| crystal | symmetry | method | phonon free energy F<sub>ph</sub>(1000 K) [meV atom⁻¹] |
|---|---|---|---|
| trigonal Ce<sub>3</sub>MnVBrO<sub>8</sub> | P3, no. 143 | ML-r2SCAN+U | -278 |
| orthorhombic MnMoAs<sub>2</sub> | Pbcm, no. 57 | ML-r2SCAN meta-GGA | -358 |
| monoclinic Y<sub>4</sub>InN<sub>5</sub> | P2/m, no. 10 | ML-r2SCAN meta-GGA | -256 |
| RuNiF6 | P21/c | ML-r2SCAN+U | -253 |
| cubic K<sub>3</sub>PaO<sub>4</sub> | Pn-3, no. 201 | ML-r2SCAN meta-GGA | -329 |
| triclinic Sr<sub>4</sub>SiAg<sub>2</sub>Bi<sub>4</sub>Te<sub>8</sub>Se | P-1, no. 2 | ML-r2SCAN+rVV10 | -557 |
| monoclinic MgZrSe<sub>3</sub> | P2<sub>1</sub>/m, no. 11 | ML-r2SCAN+rVV10 | -411 |
| orthorhombic Li<sub>2</sub>Ge<sub>3</sub>O<sub>7</sub> | Pbcm, no. 57 | ML-r2SCAN meta-GGA | -155 |
| monoclinic Sr<sub>3</sub>In<sub>2</sub>As<sub>4</sub> | C2/m, no. 12 | ML-r2SCAN meta-GGA | -479 |
| Na2S2 | R-3m | ML-r2SCAN meta-GGA | -384 |
| hexagonal NaBaPtH<sub>3</sub> | P6<sub>3</sub>/mmc, no. 194 | ML-r2SCAN meta-GGA | -244 |
| triclinic C<sub>13</sub>H<sub>15</sub>NO<sub>2</sub> | P-1, no. 2 | ML-r2SCAN+rVV10 | 44 |